| Compound | Theory | Remark | Electron barrier [eV] |
|---|---|---|---|
| monoclinic MoO₂(010)/SrV₂O₆(001) stack | ML-r2SCAN+rVV10 with HSE06 band edges | this method failed a lab check | 1.06 |
| Ir₂Si(010)/GeAsSe(001) stack | ML-r2SCAN+rVV10 with HSE06 band edges | this method failed a lab check | 1.11 |
| Pnnm CuSe2(010) on Pcca BiGaO3(100) | ML-r2SCAN+rVV10 with HSE06 band edges | this method failed a lab check | 1.30 |
| TiAlN₂(001) [rock salt (100)]/In₂S₃(001) stack | ML-r2SCAN+rVV10 with HSE06 band edges | this method failed a lab check | -0.13 |
| Ta₃AlC₂(0001)/rhombohedral Al₂O₃(01-12) stack | ML-r2SCAN+rVV10 with HSE06 band edges | this method failed a lab check | 3.37 |
| TbZn(110)/Ba₃TiS₅(001) stack | ML-r2SCAN+rVV10 with HSE06 band edges | this method failed a lab check; 4f levels left out | 0.22 |
| Al(110)/Sc₂Si₂O₇(010) stack | ML-r2SCAN+rVV10 with HSE06 band edges | this method failed a lab check | 1.46 |
| Cd(0001)/Si₂CN₄(100) stack | ML-r2SCAN+rVV10 with HSE06 band edges | this method failed a lab check | 3.28 |
| Nb₂₁S₈(110)/ZnSiO₃(110) stack | ML-r2SCAN+rVV10 with HSE06 band edges | this method failed a lab check | 1.45 |
| Sn(100)/FeP₂(010) stack, coincidence cell 3 | ML-r2SCAN+rVV10 with HSE06 band edges | this method failed a lab check | 0.35 |
| P63/mmc MnAs(10-10) on I-43m Ca4Al6O13(100) | ML-r2SCAN+rVV10 with HSE06 band edges | this method failed a lab check | 2.55 |
| P4/mbm YB4(100) on Pbcm PbO(100) | ML-r2SCAN+rVV10 with HSE06 band edges | this method failed a lab check | 0.54 |